- V in the Mo matrix (T = 400 K): ML-r²SCAN segregation free energy at grain boundaries (ΔF_seg) -0.05 eV
- K in the Ti matrix (T = 850 K): ML-r²SCAN segregation free energy at grain boundaries (ΔF_seg) -0.49 eV
- Mg in the Ag matrix (T = 800 K): ML-r²SCAN segregation free energy at grain boundaries (ΔF_seg) -0.13 eV
- Br in the Pt matrix (T = 600 K): ML-r²SCAN segregation free energy at grain boundaries (ΔF_seg) -0.99 eV
- Be in the Ni matrix (T = 700 K): ML-r²SCAN segregation free energy at grain boundaries (ΔF_seg) -0.38 eV
- Li in the W matrix (T = 500 K): ML-r²SCAN segregation free energy at grain boundaries (ΔF_seg) -0.84 eV
- Ca in the Pt matrix (T = 900 K): ML-r²SCAN segregation free energy at grain boundaries (ΔF_seg) -0.75 eV
- N in the Al matrix (T = 450 K): ML-r²SCAN segregation free energy at grain boundaries (ΔF_seg) -0.39 eV
- Cr in Ag at 400 K: ML-r²SCAN segregation free energy at grain boundaries (ΔF_seg) -0.04 eV
- Rh in hcp Co at 450 K: ML-r²SCAN segregation free energy at grain boundaries (ΔF_seg) -0.19 eV
- Ti in Cu at 700 K: ML-r²SCAN segregation free energy at grain boundaries (ΔF_seg) -0.43 eV
- N in Au at 600 K: ML-r²SCAN segregation free energy at grain boundaries (ΔF_seg) -0.33 eV
- Br in the Ta matrix (T = 500 K): ML-r²SCAN segregation free energy at grain boundaries (ΔF_seg) -1.58 eV
- Zr in the Co matrix (T = 850 K): ML-r²SCAN segregation free energy at grain boundaries (ΔF_seg) -0.97 eV
- Li in Cu at 450 K: ML-r²SCAN segregation free energy at grain boundaries (ΔF_seg) -0.26 eV
- Zr in the Ir matrix (T = 450 K): ML-r²SCAN segregation free energy at grain boundaries (ΔF_seg) -0.80 eV
- La in Ti at 800 K: ML-r²SCAN segregation free energy at grain boundaries (ΔF_seg) -0.42 eV
- S in Pt at 450 K: ML-r²SCAN segregation free energy at grain boundaries (ΔF_seg) -1.27 eV
- Sn in the Au matrix (T = 400 K): ML-r²SCAN segregation free energy at grain boundaries (ΔF_seg) -0.36 eV
- Br in the Ag matrix (T = 600 K): ML-r²SCAN segregation free energy at grain boundaries (ΔF_seg) -0.53 eV
- Y in the Ir matrix (T = 800 K): ML-r²SCAN segregation free energy at grain boundaries (ΔF_seg) -1.45 eV
- Sn in Co at 800 K: ML-r²SCAN segregation free energy at grain boundaries (ΔF_seg) -0.64 eV
- In in the Ag matrix (T = 600 K): ML-r²SCAN segregation free energy at grain boundaries (ΔF_seg) -0.12 eV
- Te in the Ni matrix (T = 700 K): ML-r²SCAN segregation free energy at grain boundaries (ΔF_seg) -0.92 eV
- Cl in Al at 800 K: ML-r²SCAN segregation free energy at grain boundaries (ΔF_seg) -1.39 eV
- H in the Al matrix (T = 550 K): ML-r²SCAN segregation free energy at grain boundaries (ΔF_seg) -0.20 eV
- B in the W matrix (T = 750 K): ML-r²SCAN segregation free energy at grain boundaries (ΔF_seg) -3.41 eV
- Tl in the Pt matrix (T = 500 K): ML-r²SCAN segregation free energy at grain boundaries (ΔF_seg) -0.47 eV
- P in the Rh matrix (T = 550 K): ML-r²SCAN segregation free energy at grain boundaries (ΔF_seg) -1.49 eV
- Cd in the Ni matrix (T = 500 K): ML-r²SCAN segregation free energy at grain boundaries (ΔF_seg) -0.74 eV
- Si in the Co matrix (T = 800 K): ML-r²SCAN segregation free energy at grain boundaries (ΔF_seg) -0.28 eV
- Re in the Cu matrix (T = 700 K): ML-r²SCAN segregation free energy at grain boundaries (ΔF_seg) -0.26 eV